Surrogate-model predictions

Calculations on hexagonal Mg(10-10)/cubic CuAu3(110) with ML-predicted r²SCAN+rVV10 yield a work of separation of 2.78 J m⁻².
With ML-predicted r²SCAN+rVV10, we obtain for monoclinic Pd7Se2(001)/hexagonal Hf(0001) a work of separation of 4.37 J m⁻².
Calculations on cubic SrO(100)/rhombohedral CuGaO2(01-12) with ML-predicted r²SCAN+rVV10 yield a work of separation of 0.83 J m⁻².
With ML-predicted r²SCAN+rVV10, we obtain for hexagonal Ru(10-10)/cubic Au(111) a work of separation of 3.34 J m⁻².
With ML-predicted r²SCAN+rVV10, we obtain for cubic LaBi(100)/hexagonal Pd2Si(0001) a work of separation of 1.74 J m⁻².
Calculations on tetragonal MnIr(110)/rhombohedral BiAlO3(11-20) with ML-predicted r²SCAN+rVV10 (remark: this method failed a lab check: work of separation) yield a work of separation of 2.41 J m⁻².
Calculations on Cmc21 Mg2PN3(100) on C2/c SnNb2O6(100) with ML-predicted r²SCAN+rVV10 yield a work of separation of 1.15 J m⁻².
Calculations on monoclinic Ti8Se3(001)/cubic Pt(110) with ML-predicted r²SCAN+rVV10 yield a work of separation of 4.91 J m⁻².
Calculations on hexagonal Ti3AlC2(0001)/cubic YB12(100) with ML-predicted r²SCAN+rVV10 yield a work of separation of 4.91 J m⁻².
Calculations on Fm-3m DyH2(111) on Im-3m V(111) with ML-predicted r²SCAN+rVV10 yield a work of separation of 2.56 J m⁻².
With ML-predicted r²SCAN+rVV10, we obtain for cubic LaRu2(100)/trigonal Ni2In3(0001) a work of separation of 2.66 J m⁻².
Calculations on cubic Ag(111)/hexagonal CaIn2P2(0001) with ML-predicted r²SCAN+rVV10 (remark: this method failed a lab check: work of separation) yield a work of separation of 1.97 J m⁻².
Calculations on cubic Th(110)/monoclinic SrBiO3(010) with ML-predicted r²SCAN+rVV10 (remark: this method failed a lab check: work of separation) yield a work of separation of 4.6 J m⁻².
Calculations on rhombohedral LaAlO3(11-20)/cubic K2SiF6(110) with ML-predicted r²SCAN+rVV10 yield a work of separation of 0.53 J m⁻².
With ML-predicted r²SCAN+rVV10, we obtain for Pb(111) on Si2N2O(010) (sinoite structure) (remark: this method failed its lab check) a work of separation of 0.82 J m⁻².
Calculations on orthorhombic Na3AgO2(001)/orthorhombic CaTiO3(010) with ML-predicted r²SCAN+rVV10 yield a work of separation of 1.64 J m⁻².
Calculations on cubic Co2FeAl(110)/orthorhombic Sb2Se3(100) with ML-predicted r²SCAN+rVV10 (remark: this method failed a lab check: work of separation) yield a work of separation of 2.03 J m⁻².
With ML-predicted r²SCAN+rVV10, we obtain for cubic Co2FeAl(110)/orthorhombic RuAs2(010) (remark: this method failed a lab check: work of separation) a work of separation of 2.97 J m⁻².
Calculations on rhombohedral Bi2Te2Se(0001)/rhombohedral RbSmS2(0001) with ML-predicted r²SCAN+rVV10 yield a work of separation of 0.24 J m⁻².
With ML-predicted r²SCAN+rVV10, we obtain for cubic LaRh2(100)/trigonal Sb2Te(0001) a work of separation of 2.15 J m⁻².
With ML-predicted r²SCAN+rVV10, we obtain for I4/mcm Ta2Si(211) on R-3m NaHF2(11-20) (remark: this method failed a lab check: work of separation) a work of separation of 0.78 J m⁻².
Calculations on tetragonal W2B(001)/cubic AuZn(100) with ML-predicted r²SCAN+rVV10 yield a work of separation of 3.67 J m⁻².
Calculations on orthorhombic Ru2Si(010)/cubic PrHg(110) with ML-predicted r²SCAN+rVV10 yield a work of separation of 3.26 J m⁻².
With ML-predicted r²SCAN+rVV10, we obtain for cubic PdCu3(100)/orthorhombic GeSe(001) (remark: this method failed a lab check: work of separation) a work of separation of 1.66 J m⁻².